Properties predicted by machine learning for real and hypothetical materials (not calculations).

With ML-DFT-r2SCAN, we obtain for AgZr/a-SiO2 (remark: a learned potential made the glass; this method failed a lab check) an EWF of 3.8 eV.

Calculations on NiTa/a-Al2O3, with 7 O/nm² at the interface with ML-DFT-r2SCAN (remark: a learned potential made the glass; this method failed a lab check) yield an EWF of 4.5 eV.

Calculations on crystalline RuTc on amorphous ZrO2 with ML-DFT-r2SCAN (remark: a learned potential made the glass; this method failed a lab check) yield an EWF of 4.3 eV.

With ML-DFT-r2SCAN, we obtain for crystalline Nb3W/a-HfO2, with 2 O/nm² at the interface (remark: a learned potential made the glass; this method failed a lab check) an EWF of 3.9 eV.

With ML-DFT-r2SCAN, we obtain for W3Nb on amorphous ZrO2 (remark: a learned potential made the glass; this method failed a lab check) an EWF of 4.0 eV.

Calculations on TiZr on amorphous ZrO2 with 7 O/nm² between them with ML-DFT-r2SCAN (remark: a learned potential made the glass; this method failed a lab check) yield an EWF of 3.6 eV.

With ML-DFT-r2SCAN, we obtain for Be3Ta on amorphous HfO2 (remark: a learned potential made the glass; this method failed a lab check) an EWF of 3.6 eV.

Calculations on Os3Y on amorphous Al2O3 with ML-DFT-r2SCAN (remark: a learned potential made the glass; this method failed a lab check) yield an EWF of 3.6 eV.

With ML-DFT-r2SCAN, we obtain for IrRu/a-ZrO2 (remark: a learned potential made the glass; this method failed a lab check) an EWF of 4.6 eV.

Calculations on Bi3W on amorphous Al2O3 with 7 O/nm² between them with ML-DFT-r2SCAN (remark: a learned potential made the glass; this method failed a lab check) yield an EWF of 4.9 eV.

With ML-DFT-r2SCAN, we obtain for AgTa on amorphous HfO2 (remark: a learned potential made the glass; this method failed a lab check) an EWF of 3.8 eV.

Calculations on Au3V/a-ZrO2 with ML-DFT-r2SCAN (remark: a learned potential made the glass; this method failed a lab check) yield an EWF of 4.4 eV.

Calculations on crystalline ZrW/a-ZrO2, with 7 O/nm² at the interface with ML-DFT-r2SCAN (remark: a learned potential made the glass; this method failed a lab check) yield an EWF of 3.7 eV.

Calculations on Pt3Cr on amorphous ZrO2 with 7 O/nm² between them with ML-DFT-r2SCAN (remark: a learned potential made the glass; this method failed a lab check) yield an EWF of 5.7 eV.

Calculations on Pb3Y/a-ZrO2, with 2 O/nm² at the interface with ML-DFT-r2SCAN (remark: a learned potential made the glass; this method failed a lab check) yield an EWF of 3.8 eV.

Calculations on CuPb on amorphous Al2O3 with 7 O/nm² between them with ML-DFT-r2SCAN (remark: a learned potential made the glass; this method failed a lab check) yield an EWF of 5.1 eV.